Neural-network predictions for real and hypothetical materials

When YSc6FeO9 (R3m) is calculated with ML-r2SCAN, the absorption cross section per unit volume of a small sphere in water from 700 to 1350 nm is 9.1 μm²/μm³. When Zr2AgZn2 (Pnma) is calculated with ML-r2SCAN, the hyperbolic bandwidth is 0.000 eV. We ran ML-r2SCAN on CaYPdF (Amm2) and found that its imaginary part of the dielectric constant due to interband transitions at 2 eV is 9.8. When a N dopant on a Te site in Cu2MgSnTe4 (No. 121) is calculated with ML-r2SCAN+rVV10 with HSE06 band edges (remark: further charges may be stable), the trap depth Ec − Et (0/-1) is 0.90 eV.